hexagonal SrAu₃B₂ (P6/mmm, No. 191) by ML-r2SCAN (remark: probably metallic, and in good metals electrons carry most of the heat) => minimum lattice thermal conductivity κ_min 0.63 W/(m·K)
EuIn3SnO8 (Fddd) by ML-r2SCAN => minimum lattice thermal conductivity κ_min 1.1 W/(m·K)
Ba(BF4)F (P21) by ML-r2SCAN => minimum lattice thermal conductivity κ_min 0.71 W/(m·K)
tetragonal Co₈Pd (I4/mmm, No. 139) by ML-r2SCAN (remark: probably metallic, and in good metals electrons carry most of the heat) => minimum lattice thermal conductivity κ_min 1.4 W/(m·K)